| Formula | Space group | System | Method | Remark | Result |
|---|---|---|---|---|---|
| Ba₃Sc₄O₉ | R-3m | potassium substitutional on barium | ML-HSE06 | further charges may be stable | donor level (1+/0) above Ev 0.26 eV |
| Ta₀.₇₃In₀.₁₆Nb₀.₀₇Ge₀.₀₄O₂.₃₂ glass | - | - | ML-r2SCAN+rVV10 | a learned potential made the glass | energy of formation ΔEf -2.84 eV/atom |